ML estimates (not simulated directly).

ML-r²SCAN+U+rVV10 run on In6Cd3Cl14 in F222 finished: modulus of elasticity in shear = 7.9 GPa
ML-r2SCAN meta-GGA run on Cr3AgBa2 in R-3m finished: intrinsic resistivity at 300 K = 74 μΩ·cm
ML-r2SCAN meta-GGA run on AlZn2Ni in Pm finished: predicted E_gap = 0.00 eV
an ML model of the study of a defect (r²SCAN, against HSE06's band edges) run on MgGeP2 in I-42d, substitutional lithium impurity at the magnesium site (remark: further charges may be stable) finished: formation energy of the defect with the Fermi level at mid-gap, under growth conditions that favour it = 0.64 eV
ML-r2SCAN meta-GGA run on Sn2MgBaSe6 in P-1, at 300 K finished: phonon thermal conductivity of the isotopically pure crystal = 0.64 W m-1 K-1
ML-HSE06 hybrid DFT run on Ca3Cs2I8 in R-3m (remark: without LO-TO splitting) finished: highest optical phonon frequency at Γ = 200 cm-1
ML-r2SCAN meta-GGA run on Sr3GdB3O9 in C2 finished: optical permittivity ε_opt = 3.06
ML-r2SCAN meta-GGA run on In2SrGeO6 in R3 finished: ε(0) = 13.1
ML-r²SCAN with HSE06 band edges run on SnSr2O4 in I4/mmm, substitutional nitrogen impurity at the oxygen site, in the growth that favours it most (remark: further charges may be stable) finished: defect formation energy at mid-gap = 2.58 eV
ML-r²SCAN+rVV10 with HSE06 band edges run on B6O(0001)/SnO2(101), lattice match 2 finished: valence band offset Ev(B6O) − Ev(SnO2) = 1.19 eV
ML-r²SCAN on a learned potential's paths run on Ti2La2O7 in Fd-3m, oxygen vacancy diffusion, ion charge: -2, path: the easiest finished: barrier height for migration = 0.42 eV
ML-r²SCAN+rVV10 with HSE06 band edges run on Ni(001) in contact with olivine-type Mg2SiO4(100) finished: electron Schottky barrier = 3.33 eV
ML-r2SCAN meta-GGA run on Sn in Fd-3m, dilute Ge solute finished: enthalpy of dissolution of the solute from its elemental form = 0.32 eV
an ML model of the study of adsorption in HSE06 (starting from r²SCAN's structures) run on Zn3Cu2Ir2Si in P4/mmm, (110) surface plane finished: Ead of H using HSE06 = -0.65 eV
ML-r2SCAN meta-GGA run on amorphous SiO2/HfO2 with a mixed-oxide dipole layer (50% Be, 50% Ce) (remark: a learned potential made the glass; this method failed a lab check; the HfO2 is largely crystalline) finished: ΔVth = -0.318 V
ML-r²SCAN+rVV10 run on TlK2Rb3Br6 in C2/m finished: enthalpy of formation = -1.80 eV atom⁻¹